Machine-learning estimates for possibly hypothetical materials (not calculations).

amorphous As45Ge19Te7S29 by ML-r2SCAN meta-GGA (remark: a learned potential made the glass) -> static dielectric constant 12.9
Bi2CdSr (I4/mmm) by ML-r2SCAN meta-GGA -> shear modulus 21.2 GPa
FeZnSe2 (P-42m), (110) surface by ML-r2SCAN meta-GGA -> surface energy 0.48 J/m²
Th7ZrO16 (Fmmm) by ML-r2SCAN meta-GGA (remark: without LO-TO splitting) -> highest zone-center phonon 635 cm⁻¹
NiMg2BN3 (P63/mmc), neutral N monovacancy (V_N), N-rich by ML-r2SCAN meta-GGA -> formation energy 2.72 eV
Zn2Cu21Pt12Ca (R-3), (10-14) surface by ML-RPBE -> adsorption energy of N by RPBE 0.64 eV
melt-quenched amorphous SiCN:H (29 at.% Si, 34 at.% C, 33 at.% N and 4 at.% H, 2.540 g/cm3) by ML-r2SCAN+rVV10 (remark: a learned potential made the glass) -> Young's modulus 200 GPa
Ti2SiN (P4/nmm) by ML-r2SCAN meta-GGA -> shear modulus 90 GPa
melt-quenched amorphous SiC0.927N0.512 (2.852 g/cm3) by ML-r2SCAN+rVV10 (remark: a learned potential made the glass) -> Young's modulus 266 GPa
MgP2O6 (C2/c), Cu on Mg's site, in the growth that favours it most by ML-r2SCAN with HSE06 band edges (remark: further charges may be stable) -> formation energy with Fermi level in mid gap 0.20 eV
bcc copper, isolated Rh impurity by ML-r2SCAN meta-GGA -> heat of solution from its element 0.02 eV
melt-quenched amorphous Si26.3Al5.1Hf2.7O65.8 by ML-r2SCAN+rVV10 (remark: a learned potential made the glass) -> density 2.75 g/cm³
Fm-3m Cs2TeCl6(110) on Pn-3m Cu2O(110) by ML-r2SCAN+rVV10 with HSE06 band edges -> valence offset (film less substrate) -1.87 eV
Ge7Si9 (Pm), Sb on Ge's site by ML-HSE06 hybrid DFT (remark: further charges may be stable) -> transition level above valence band (+1/0) 0.96 eV
amorphous SiO2/HfO2 with an oxide layer of 75% Tb and 25% Sm by ML-r2SCAN meta-GGA (remark: a learned potential made the glass; this method failed a lab check; the HfO2 is largely crystalline) -> threshold shift -0.436 V
PdCu3 on Ge(111) by ML-r2SCAN with HSE06 band edges (remark: this method failed a lab check) -> electron barrier 0.64 eV
Au5Ru4AlY2O16 (P1) by ML-r2SCAN meta-GGA -> bulk modulus 158 GPa
PuK2Br6 (P21) by ML-HSE06 hybrid DFT -> predicted band gap 2.10 eV
ZrZn2 on top of AlN(000-1) by ML-r2SCAN meta-GGA -> interface energy 1.32 J/m²
Zn2Pd3Ca3 (P-43m) by ML-r2SCAN meta-GGA -> plasma frequency 3.73 eV
Fe6YB2N6 (P-6m2) by ML-r2SCAN meta-GGA -> bulk modulus 182 GPa
Ga2Zr2O5(ZrO3)2 (P21/c), interstitial Zr by ML-HSE06 hybrid DFT (remark: further charges may be stable) -> transition level above valence band (0/-1) 4.81 eV
Bi2Te2Se (R-3m), interstitial Se, in the growth that favours it most by ML-r2SCAN+rVV10 with HSE06 band edges (remark: further charges may be stable) -> formation energy with Fermi level in mid gap 1.67 eV
SrCa8Al2As6P2 (Cmc21), (310) surface by ML-r2SCAN meta-GGA -> ionization energy 3.51 eV
AlGaN2 (P3m1), O replacing N (O_N) by ML-r2SCAN with HSE06 band edges (remark: further charges may be stable) -> transition level above valence band (+1/0) 4.10 eV
KDyS2(0001) [R-3m]/Mg2NF(001) [I41/amd] stack by ML-r2SCAN+rVV10 with HSE06 band edges (remark: 4f levels left out) -> valence offset (film less substrate) 1.88 eV
NiTa2O6 (Pbcn), (111) surface by ML-r2SCAN+U -> surface energy 1.35 J/m²
SnCd2GeN4 (I-4) by ML-HSE06 with spin-orbit coupling where it matters, over all directions -> electron effective mass 0.120 electron masses
Cs2Na12S7 (P-3), neutral Na vacancy, Na-rich by ML-r2SCAN+rVV10 -> formation energy 2.39 eV
BaAg5(11-21) [P6/mmm]/AlInN2(010) [Pmc21] [wurtzite (10-10)] by ML-r2SCAN+rVV10 with HSE06 band edges (remark: this method failed a lab check) -> electron barrier 0.99 eV
Y4AuGa3 (Pm) by ML-r2SCAN+rVV10 -> shear modulus 41.4 GPa
VSn2 on Ge(111) by ML-r2SCAN meta-GGA -> interface energy 0.75 J/m²